Read every value below as a machine-learned estimate of what the stated method would give, not as a calculation or measurement. Some random noise has been added.

The value we adopt for the surrogate HSE06 interstitial binding energy (relative to the existing neutral cluster and a distant neutral interstitial, positive if bound) of a complex of one vacancy and three Zn on adjoining lattice sites in diamond-cubic germanium (Fd-3m, No. 227) after capturing W at an interstitial site is 2.5 eV.
Result for Y on Ge's site next to interstitial N in diamond-cubic Ge (Fd-3m), surrogate HSE06 level, binding energy of the complex (positive = bound) for neutral defects: 2.5 eV.
The surrogate HSE06 data give the E<sub>b</sub> (neutral defects, positive means attraction) for interstitial C adjacent to Sc on the Ge site in zincblende Si<sub>0.5</sub>Ge<sub>0.5</sub> (alloy with ordered site occupancy) as 2.6 eV.
Property: binding energy (energy released on pairing) for neutral pair from neutral constituents; system: the Ta–Zr complex (TaGe–ZrSi) in zinc-blende SiGe (compositionally ordered alloy); surrogate HSE06 value: 2.2 eV.
Applied to the Li-La pair (Li$_{\mathrm{Ge}}$–La$_{\mathrm{Ge}}$) in Ge, surrogate HSE06 gives the binding energy of the complex (neutral pair from neutral constituents, positive means attraction) as about 2.7 eV.
